Learned estimates of DFT results for real and hypothetical materials (not first-principles results).

According to ML-r²SCAN, a-Si–Y–Al–O–N (19.8 at.% Si, 16.7 at.% Y, 3.2 at.% Al, 42.2 at.% O and 18.1 at.% N) (remark: a learned potential made the glass) has a predicted band gap Eg including band-tail states of 3.57 eV.
According to ML-r²SCAN, a-Y22.6Mg21.7O55.7 (remark: a learned potential made the glass) has a predicted band gap Eg including band-tail states of 3.72 eV.
At the ML-HSE level, a-GaGeSiAsSe (atomic ratio Ga:Ge:Si:As:Se = 16:22:9:12:41) (remark: a learned potential made the glass) shows a predicted band gap Eg excluding band-tail states of 1.99 eV.
At the ML-r2SCAN+D3 level, a-SbTeS (atomic ratio Sb:Te:S = 14:54:32) (remark: a learned potential made the glass) shows a predicted band gap Eg excluding band-tail states of 0.97 eV.
At the ML-r2SCAN+D3 level, a-AsSbTeSe (atomic ratio As:Sb:Te:Se = 16:14:4:66) (remark: a learned potential made the glass) shows a predicted band gap Eg excluding band-tail states of 1.30 eV.
According to ML-r²SCAN, amorphous Al59As32Ti9 oxide (remark: a learned potential made the glass) has a predicted band gap Eg including band-tail states of 3.30 eV.
At the ML-HSE level, a-PaSiSbSeS (atomic ratio Pa:Si:Sb:Se:S = 36:16:6:5:37) (remark: a learned potential made the glass) shows a predicted band gap Eg excluding band-tail states of 2.49 eV.
According to ML-r²SCAN, a-Si14.7Ta12.5Sc4.8O67.9 (remark: a learned potential made the glass) has a predicted band gap Eg including band-tail states of 3.93 eV.
At the ML-r²SCAN level, a-Si–Ta–Ti–O–N (26.1 at.% Si, 6.2 at.% Ta, 2.1 at.% Ti, 53.9 at.% O and 11.8 at.% N) (remark: a learned potential made the glass) shows a predicted band gap Eg including band-tail states of 2.45 eV.
At the ML-HSE level, a-Sr25.4Si10.2Ta5.3O59.1 (remark: a learned potential made the glass) shows a predicted band gap Eg including band-tail states of 4.94 eV.
At the ML-HSE level, amorphous Sr55Si31Ta14 oxide (remark: a learned potential made the glass) shows a predicted band gap Eg including band-tail states of 5.13 eV.
According to ML-r²SCAN, amorphous Si62Y32Al6 oxynitride with 8% N (remark: a learned potential made the glass) has a predicted band gap Eg including band-tail states of 4.12 eV.
At the ML-HSE level, a-GaAsSe (atomic ratio Ga:As:Se = 26:8:66) (remark: a learned potential made the glass) shows a predicted band gap Eg excluding band-tail states of 2.09 eV.
According to ML-r²SCAN, amorphous Si88Ti6Mg6 oxynitride with 33% N (remark: a learned potential made the glass) has a predicted band gap Eg including band-tail states of 2.18 eV.
According to ML-r2SCAN+D3, a-GaSbSe (atomic ratio Ga:Sb:Se = 54:22:24) (remark: a learned potential made the glass) has a predicted band gap Eg excluding band-tail states of 1.41 eV.
According to ML-HSE, amorphous Sb80Sc20 oxide (remark: a learned potential made the glass) has a predicted band gap Eg including band-tail states of 3.67 eV.